Formula	Symmetry	Theory	Shear modulus [GPa]
MoZnO₃	No. 15	ML-DFT (r2SCAN)	64